# Neural-network predictions for real and hypothetical materials (not calculations)

Na2MnNp2Se6 [C2/m, monoclinic] by ML-r2SCAN+rVV10 => hole effective mass 4.1 m_0
CoCr(BO3)2 [R-3, rhombohedral] by ML-r2SCAN+U => hole effective mass 3.3 m_0
Na3Ca2TaO6 [Fddd, orthorhombic] by ML-r2SCAN => hole effective mass 4.6 m_0
C19H13SeN2O2 [P21, monoclinic] by ML-r2SCAN+rVV10 => hole effective mass 7.2 m_0
Li10H12F6O6 [P21/c, monoclinic] by ML-r2SCAN+rVV10 => hole effective mass 14.0 m_0
La3P5O12 [I-43m, cubic] by ML-r2SCAN => hole effective mass 7.8 m_0
Rb2Zn3F8 [C2/m, monoclinic] by ML-r2SCAN+U => hole effective mass 9.5 m_0
NaFeCl3 [C2/m] by ML-r2SCAN+U+rVV10 => hole effective mass 15.0 m_0
Li6Sc6Ti3CdS19 [C2/c] by ML-r2SCAN => hole effective mass 0.84 m_0
ScCrO4 [C2221, orthorhombic] by ML-r2SCAN+U => hole effective mass 4.2 m_0
Mn3Al2Ga3Cu5S13 [P2/m, monoclinic] by ML-r2SCAN => hole effective mass 1.79 m_0
Rb2PbCl3F [Immm, orthorhombic] by ML-r2SCAN+rVV10 => hole effective mass 0.42 m_0
Fr3Np2O7 [I4/mmm, tetragonal] by ML-r2SCAN => hole effective mass 13.3 m_0
C8H16N2O4 [P21/c, monoclinic] by ML-r2SCAN => hole effective mass 10.1 m_0
SrSn3Br8 [Pm-3m, cubic] by ML-r2SCAN+rVV10 => hole effective mass 1.19 m_0
RbKBr2F2 [I4mm, tetragonal] by ML-r2SCAN => hole effective mass 3.00 m_0